# A fitted model's guesses for known or invented materials

Q: What does ML-r²SCAN give for the Li–Zr antisite pair in Li3Zr12O8N8 (P2/m) (charge: 0)?
A: The formation energy of a close antisite pair is 0.75 eV.

Task: estimate the ML-r²SCAN result for the Bi–P antisite pair in BiHP4O12 (P-1) (charge: 0).
Answer: formation energy of a close antisite pair 3.23 eV

Q: What does ML-r²SCAN give for the O–V antisite pair in vanadium(V) oxide (V2O5) (P42/mbc) (charge: 0)?
A: The formation energy of a close antisite pair is 5.87 eV.

Task: estimate the ML-r²SCAN result for the Ac–La antisite pair in LaAcSe (Pnma) (charge: 0).
Answer: formation energy of a close antisite pair 0.05 eV

Task: estimate the ML-r2SCAN+rVV10 result for Ba and S on each other's sites in Ba2Sn3S8 (C2/m) (charge: 0).
Answer: formation energy of a close antisite pair 3.85 eV

Task: estimate the ML-r2SCAN+rVV10 result for Ge and Te on each other's sites in GeTe (R-3m) (charge: 0).
Answer: formation energy of a close antisite pair 1.43 eV

Task: estimate the ML-r²SCAN result for the Ba–Bi antisite pair in BaBiCuS3 (Cmcm) (charge: 0).
Answer: formation energy of a close antisite pair 1.10 eV

Task: estimate the ML-r²SCAN result for the Co–Ga antisite pair in Ga3Co (Fm-3m) (charge: 0).
Answer: formation energy of a close antisite pair 0.97 eV

Task: estimate the ML-r²SCAN result for the Ga–Al antisite pair in Ag2GaAlO4 (P2/m) (charge: 0).
Answer: formation energy of a close antisite pair -0.05 eV

Task: estimate the ML-r2SCAN+rVV10 result for Cu and In on each other's sites in CuInTe2 (I-42d) (charge: 0).
Answer: formation energy of a close antisite pair 0.78 eV

Task: estimate the ML-r²SCAN result for the Zr–W antisite pair in ZrW (Amm2) (charge: 0).
Answer: formation energy of a close antisite pair 0.67 eV

Q: What does ML-r²SCAN give for the Ti–Mo antisite pair in Ti5Mo2N8 (Cm) (charge: 0)?
A: The formation energy of a close antisite pair is -0.34 eV.

Q: What does ML-r²SCAN give for the Tb–Cu antisite pair in Tb3CuO6 (P-1) (charge: 0)?
A: The formation energy of a close antisite pair is 2.59 eV.

Task: estimate the ML-r²SCAN result for the Pd–Zr antisite pair in ZrMn4Pd (F-43m) (charge: 0).
Answer: formation energy of a close antisite pair 0.85 eV

Q: What does ML-r²SCAN give for the Zn–Ge antisite pair in MgZn4Ge (F-43m) (charge: 0)?
A: The formation energy of a close antisite pair is 0.01 eV.

Task: estimate the ML-r²SCAN result for the Ga–Ir antisite pair in MnIrGa (P-62m) (charge: 0).
Answer: formation energy of a close antisite pair 1.12 eV

Q: What does ML-r²SCAN give for the As–Ga antisite pair in ordered GaSb0.5As0.5 (Fm-3m) (charge: 0)?
A: The formation energy of a close antisite pair is 1.89 eV.

Q: What does ML-r²SCAN give for Ca and Co on each other's sites in CaCo3 (R-3m) (charge: 0)?
A: The formation energy of a close antisite pair is 2.13 eV.

Task: estimate the ML-r²SCAN result for Au and Cu on each other's sites in Ca2Cu2Au (C2/c) (charge: 0).
Answer: formation energy of a close antisite pair 0.27 eV

Task: estimate the ML-r2SCAN+rVV10 result for the Li–Al antisite pair in Li3YAlBiTe3 (P3) (charge: 0).
Answer: formation energy of a close antisite pair 1.00 eV

Q: What does ML-r2SCAN+rVV10 give for Sb and Bi on each other's sites in Sn3Bi3Sb (P-1) (charge: 0)?
A: The formation energy of a close antisite pair is -0.04 eV.

Q: What does ML-r²SCAN give for the Sb–N antisite pair in Sb13N2 (R-3m) (charge: 0)?
A: The formation energy of a close antisite pair is 1.91 eV.

Q: What does ML-r2SCAN+rVV10 give for the Pt–Te antisite pair in KPtPaTe3 (Cmcm) (charge: 0)?
A: The formation energy of a close antisite pair is 2.24 eV.

Q: What does ML-r2SCAN+rVV10 give for Sb and Al on each other's sites in AlSb (P63mc) (charge: 0)?
A: The formation energy of a close antisite pair is 2.70 eV.

Task: estimate the ML-r²SCAN result for the P–Zr antisite pair in zirconium monophosphide (ZrP) (P63/mmc) (charge: 0).
Answer: formation energy of a close antisite pair 7.85 eV

Task: estimate the ML-r²SCAN result for the C–Si antisite pair in ThSi3Ni8C6 (Aea2) (charge: 0).
Answer: formation energy of a close antisite pair 3.41 eV

Q: What does ML-r²SCAN give for Zn and Rh on each other's sites in MnRh2Zn (Fm-3m) (charge: 0)?
A: The formation energy of a close antisite pair is 1.05 eV.

Q: What does ML-r²SCAN give for Mn and Sc on each other's sites in Sc3MnC4 (Immm) (charge: 0)?
A: The formation energy of a close antisite pair is 1.80 eV.

Q: What does ML-r²SCAN give for the Hf–Al antisite pair in ScHfAl2 (Cmmm) (charge: 0)?
A: The formation energy of a close antisite pair is 1.33 eV.

Q: What does ML-r²SCAN give for the La–Co antisite pair in La4Co3O9 (Pnma) (charge: 0)?
A: The formation energy of a close antisite pair is 2.40 eV.

Q: What does ML-r²SCAN give for the Mo–Au antisite pair in AuMo (Cmmm) (charge: 0)?
A: The formation energy of a close antisite pair is 1.87 eV.

Q: What does ML-r²SCAN give for the Ti–Pd antisite pair in Dy4PdTi12 (Im-3m) (charge: 0)?
A: The formation energy of a close antisite pair is 0.46 eV.